# Machine-learning estimates for materials that may not exist

[ML-DFT-r2SCAN] Sr3Mg7Zn2 (R-3m): elastic shear modulus = 18 GPa
[ML-DFT-HSE06] (10-12) Na2FeSc3O7 surface (P6_3/mmc), from the bulk band edges: ionization energy = 5.4 eV